Machine-learning estimates, not calculations

Crystal	Space group	System	Method	Remark	Result
corundum (Al2O3)	-	(Ag_Al–K_i) defect complex	ML-HSE06	shallow levels aren't counted	(+/0) donor level above the valence band 0.99 eV
cubic Sc2O3	Ia-3	Hf on Sc's site next to O on Sc's site	ML-HSE06	-	complex binding energy (Hf_Sc (q = +1) + O_Sc (q = +1) ⇌ (Hf_Sc-O_Sc) (q = +2), positive = bound) 0.2 eV